Fe<sub>6</sub>LiGe<sub>6</sub> (No. 191) by ML-DFT (r2SCAN) => F<sub>vib</sub>(200 K) 18 meV atom⁻¹
CaCs<sub>6</sub>I<sub>8</sub> (No. 225) by ML-r2SCAN+rVV10 => F<sub>vib</sub>(200 K) -46 meV atom⁻¹
NiSc<sub>2</sub>Si<sub>2</sub> (No. 127) by ML-DFT (r2SCAN) => F<sub>vib</sub>(200 K) 33 meV atom⁻¹
Cu<sub>4</sub>SiTe<sub>4</sub> (No. 121) by ML-DFT (r2SCAN) => F<sub>vib</sub>(200 K) -4 meV atom⁻¹
CuRuCoTi (No. 216) by ML-DFT (r2SCAN) => F<sub>vib</sub>(200 K) 17 meV atom⁻¹
OsFe<sub>2</sub>Br<sub>2</sub>O<sub>4</sub> (No. 186) by ML-r2SCAN+U+rVV10 => F<sub>vib</sub>(200 K) 38 meV atom⁻¹
Ca<sub>4</sub>BaP<sub>8</sub> (No. 12) by ML-DFT (r2SCAN) => F<sub>vib</sub>(200 K) 25 meV atom⁻¹
TiZnCuO<sub>4</sub> (No. 51) by ML-DFT (r2SCAN) => F<sub>vib</sub>(200 K) 54 meV atom⁻¹
MgSrP<sub>3</sub>O<sub>2</sub>N<sub>5</sub> (No. 14) by ML-DFT (r2SCAN) => F<sub>vib</sub>(200 K) 94 meV atom⁻¹
Ge<sub>3</sub>PtS<sub>7</sub> (No. 63) by ML-DFT (r2SCAN) => F<sub>vib</sub>(200 K) 23 meV atom⁻¹
LuH<sub>6</sub>P<sub>3</sub>O<sub>12</sub> (No. 161) by ML-DFT (r2SCAN) => F<sub>vib</sub>(200 K) 142 meV atom⁻¹
WYN<sub>3</sub> (No. 11) by ML-DFT (r2SCAN) => F<sub>vib</sub>(200 K) 61 meV atom⁻¹
BeRb<sub>2</sub>Cl<sub>4</sub> (No. 62) by ML-DFT (r2SCAN) => F<sub>vib</sub>(200 K) -1 meV atom⁻¹
Ga2TiO5 (Pnma) by ML-DFT (r2SCAN) => F<sub>vib</sub>(200 K) 63 meV atom⁻¹
Sn<sub>3</sub>Mg<sub>2</sub>PoP<sub>4</sub>O<sub>20</sub> (No. 1) by ML-DFT (r2SCAN) => F<sub>vib</sub>(200 K) 77 meV atom⁻¹
BrI (No. 63) by ML-r2SCAN+rVV10 => F<sub>vib</sub>(200 K) -32 meV atom⁻¹
UY2O6 (C2/c) by ML-r2SCAN+rVV10 => F<sub>vib</sub>(200 K) 50 meV atom⁻¹
In<sub>2</sub>Te<sub>7</sub>As<sub>4</sub>Pb<sub>6</sub>S<sub>8</sub> (No. 11) by ML-r2SCAN+rVV10 => F<sub>vib</sub>(200 K) -16 meV atom⁻¹
Mn<sub>4</sub>B<sub>2</sub>S<sub>6</sub>O<sub>25</sub> (No. 31) by ML-DFT (r2SCAN) => F<sub>vib</sub>(200 K) 89 meV atom⁻¹
MnFe<sub>2</sub>MoPPdO<sub>12</sub> (No. 2) by ML-r2SCAN+U => F<sub>vib</sub>(200 K) 68 meV atom⁻¹
MnRbKO<sub>2</sub> (No. 9) by ML-r2SCAN+U => F<sub>vib</sub>(200 K) 15 meV atom⁻¹
NaTl (sodium thallide) (No. 63) by ML-DFT (r2SCAN) => F<sub>vib</sub>(200 K) -34 meV atom⁻¹
K4Nb2S11 (Pca21) by ML-DFT (r2SCAN) => F<sub>vib</sub>(200 K) 14 meV atom⁻¹
NiTi<sub>3</sub>Sr<sub>2</sub>F<sub>18</sub> (No. 109) by ML-r2SCAN+U => F<sub>vib</sub>(200 K) 37 meV atom⁻¹